silver orthogermanate (P42/n, no. 86), neutral O-site vacancy, at the O-rich extreme by ML-r2SCAN -> defect formation enthalpy ΔH_f 2.38 eV
diphosphorus trisulfide (C2, no. 5), O-for-P substitution, in the growth regime where the defect forms most readily by ML-r2SCAN+rVV10 with HSE06 band edges (remark: further charges may be stable) -> formation energy (E_F = E_g/2) 1.80 eV
P6222 TaGe2(0001) on Fm-3m PbF2(111), fit 3 by ML-r2SCAN+rVV10 with HSE06 band edges (remark: this method failed a lab check) -> φ_Bn 1.79 eV
BaZnBi2 (I4/mmm, no. 139), (114) slab by ML-PBEsol -> electron work function 3.46 eV
CsGdS2 (R-3m), interstitial S, in the growth that favours it most by ML-r2SCAN+rVV10 with HSE06 band edges (remark: further charges may be stable) -> formation energy (E_F = E_g/2) 1.43 eV
scandium orthoaluminate (R-3, no. 148), Ti-for-Sc substitution, in the growth regime where the defect forms most readily by ML-r2SCAN with HSE06 band edges (remark: further charges may be stable) -> formation energy (E_F = E_g/2) -0.64 eV
single-layer InSe contacted by Pb(100) by ML-r2SCAN+rVV10 -> work of separation without relaxation 0.30 J m-2
P213 CoSi(100) on Fm-3m Mg2Ge(111) by ML-r2SCAN+rVV10 (remark: this method failed a lab check) -> ideal work of separation 1.68 J m-2
elemental bismuth-II, Ni at infinite dilution by ML-r2SCAN+rVV10 -> heat of solution ΔH_sol from the pure element 1.30 eV
CaY2S4 (Imma, no. 74), at T = 300 K by ML-r2SCAN+rVV10 -> phonon thermal conductivity of the isotopically pure crystal 7.3 W m⁻¹ K⁻¹
Cmcm ScSi(001) on F-43m GaN(110) by ML-r2SCAN+rVV10 (remark: this method failed a lab check) -> ideal work of separation 2.02 J m-2
Ag2MgGeS4 (I-4, no. 82), K-for-Ge substitution by ML-r2SCAN with HSE06 band edges (remark: further charges may be stable) -> acceptor level (0/-) above E_v 0.98 eV
LaNi2RuGa4 (R-3m) by ML-r2SCAN -> plasma frequency ω_p 3.86 eV
amorphous Nb58Mo42 oxide by ML-r2SCAN+rVV10 (remark: a learned potential made the glass) -> modulus of elasticity in tension 49.4 GPa
Lu3SnO2 (C2/c, no. 15) by ML-r2SCAN -> ρ(300 K) 45.9 μΩ·cm
gamma-brass (Cu5Zn8), Zn–Cu antisite pair, charge: 0 by ML-r2SCAN -> swap energy ΔE_swap for two nearby atoms 0.28 eV
Hf8SnSi7 (P-1, no. 2) by ML-r2SCAN, quasi-harmonic to first order -> average linear CTE at 300 K (r2SCAN) 7.9 10⁻⁶/K
Cd3BeTe4 (P-43m, no. 215), Te on the Cd site by ML-HSE06 (remark: further charges may be stable) -> donor level (+/0) above E_v 0.47 eV
MgB9N(0001) (R-3m) on CuRhO2(01-12) (R-3m) by ML-r2SCAN+rVV10 with HSE06 band edges -> E_v(film) - E_v(substrate) 0.28 eV
Ru5Co6Si (Immm), (011) surface by ML-r2SCAN -> electron work function 4.66 eV
BaHfGe3O9 (P-1, no. 2) by ML-r2SCAN -> low-frequency dielectric constant 10.8
C14H12Cl2OS (P1) by ML-r2SCAN+rVV10 -> conduction-band effective mass 6.3 m0
U9FeSb13Pd10 (Cm, no. 8) by ML-r2SCAN+rVV10 -> incompressibility 97 GPa
Ge/AlxGa1−xAs (x = 0.0625) heterostructure grown on In0.96Ga0.04P(001) by ML-HSE06+SOC (remark: this method failed a lab check) -> E_v(first layer) - E_v(second layer) 0.54 eV